Estimates, from a fitted model

# ML-estimated band-gap energy [electron volts]; ML-estimated mean atomic volume [Å³ per atom]
Cd0.03I2Pb0.97 | 2.49, 41.4
ZnCl1.84Br0.16O6 | 6.67, 14.54
AlCrCs2Te4 [I4/mcm] | 1.08, 37.4
Mo2SO3 | 1.72, 12.62
NaTbSe2 | 2.96, 25.8
CuMgF4 | 4.67, 11.10
Tl2Cu2SnSe4 | 1.04, 25.0
NaBe4As2.25P0.75 | 1.41, 15.66
Tl2TiSe6As2 [P-3] | 0.84, 26.5
Ba1.5516Sr0.1724H2.447Cl | 3.30, 20.9
Cs0.2Tl1.8Cu2SnS4 | 1.42, 23.1
WS0.2Se1.8 | 1.66, 20.0
Cd0.98In0.02S | 2.47, 25.0
CCd2I2N2 | 3.16, 24.2